# Properties predicted by machine learning for known or invented materials (not calculations)

Crystal; Theory; Remark; Electron barrier from the first layer into the second [eV]
interface of In0.75Ga0.25As0.4375P0.1875Sb0.375 with Al0.9375Ga0.0625As0.4375Sb0.5625, strained to GaSb (001); ML-HSE06+SOC; this method failed a lab check; 0.83